Machine-learning estimates for known or invented materials (not calculations)

largely disordered Tc₃Pb in contact with SiO₂
functional: ML-r²SCAN
remark: a learned potential made the glass
ideal work of separation with unrelaxed surfaces: 0.31 J/m²

crystalline NbZrGa₂ in contact with HfO₂, with 4.5 interfacial O atoms per nm²
functional: ML-r²SCAN
remark: a learned potential made the glass
ideal work of separation with unrelaxed surfaces: 3.41 J/m²

BeZn on amorphous HfO2
functional: ML-r²SCAN
remark: a learned potential made the glass
ideal work of separation with unrelaxed surfaces: 2.49 J/m²

BeHf in contact with HfO₂
functional: ML-r²SCAN
remark: a learned potential made the glass
ideal work of separation with unrelaxed surfaces: 3.83 J/m²

crystalline Ta₃YN₄ in contact with SiO₂
functional: ML-r²SCAN
remark: a learned potential made the glass
ideal work of separation with unrelaxed surfaces: 1.11 J/m²

Ni₃Nb in contact with Al₂O₃, with 4.5 interfacial O atoms per nm²
functional: ML-r²SCAN
remark: a learned potential made the glass
ideal work of separation with unrelaxed surfaces: 2.46 J/m²

crystalline MoRuN₂ in contact with ZrO₂, with 7 interfacial O atoms per nm²
functional: ML-r²SCAN
remark: a learned potential made the glass
ideal work of separation with unrelaxed surfaces: 3.30 J/m²

Zr₃Ga in contact with ZrO₂
functional: ML-r²SCAN
remark: a learned potential made the glass
ideal work of separation with unrelaxed surfaces: 3.79 J/m²

crystalline TiYC₂ in contact with Al₂O₃
functional: ML-r²SCAN
remark: a learned potential made the glass
ideal work of separation with unrelaxed surfaces: 3.46 J/m²

crystalline Nb₃TiC₄ in contact with HfO₂
functional: ML-r²SCAN
remark: a learned potential made the glass
ideal work of separation with unrelaxed surfaces: 1.55 J/m²

Au₃Ga in contact with HfO₂, with 2 interfacial O atoms per nm²
functional: ML-r²SCAN
remark: a learned potential made the glass
ideal work of separation with unrelaxed surfaces: 2.27 J/m²

crystalline Zr in contact with ZrO₂, with 7 interfacial O atoms per nm²
functional: ML-r²SCAN
remark: a learned potential made the glass
ideal work of separation with unrelaxed surfaces: 3.26 J/m²

Ti3Ta on amorphous Al2O3 with 2 O/nm² between them
functional: ML-r²SCAN
remark: a learned potential made the glass
ideal work of separation with unrelaxed surfaces: 3.45 J/m²

crystalline PtZr on amorphous HfSiO4 with 7 O/nm² between them
functional: ML-r²SCAN
remark: a learned potential made the glass
ideal work of separation with unrelaxed surfaces: 2.46 J/m²

largely disordered ReTl in contact with HfO₂, with 2 interfacial O atoms per nm²
functional: ML-r²SCAN
remark: a learned potential made the glass
ideal work of separation with unrelaxed surfaces: 1.29 J/m²

W₃Re in contact with HfO₂
functional: ML-r²SCAN
remark: a learned potential made the glass
ideal work of separation with unrelaxed surfaces: 3.01 J/m²

NbBa in contact with SiO₂
functional: ML-r²SCAN
remark: a learned potential made the glass
ideal work of separation with unrelaxed surfaces: 2.48 J/m²

Ir₃Ni in contact with ZrO₂, with 2 interfacial O atoms per nm²
functional: ML-r²SCAN
remark: a learned potential made the glass
ideal work of separation with unrelaxed surfaces: 2.11 J/m²

Mo₃Ir in contact with ZrO₂
functional: ML-r²SCAN
remark: a learned potential made the glass
ideal work of separation with unrelaxed surfaces: 3.03 J/m²

NiLa in contact with Al₂O₃
functional: ML-r²SCAN
remark: a learned potential made the glass
ideal work of separation with unrelaxed surfaces: 2.53 J/m²

crystalline PtW in contact with HfSiO₄, with 7 interfacial O atoms per nm²
functional: ML-r²SCAN
remark: a learned potential made the glass
ideal work of separation with unrelaxed surfaces: 1.19 J/m²

crystalline AlV in contact with SiO₂
functional: ML-r²SCAN
remark: a learned potential made the glass
ideal work of separation with unrelaxed surfaces: 1.16 J/m²

Au₃Ti in contact with HfO₂
functional: ML-r²SCAN
remark: a learned potential made the glass
ideal work of separation with unrelaxed surfaces: 2.16 J/m²

crystalline Nb₃ZrN₄ in contact with HfO₂, with 7 interfacial O atoms per nm²
functional: ML-r²SCAN
remark: a learned potential made the glass
ideal work of separation with unrelaxed surfaces: 4.29 J/m²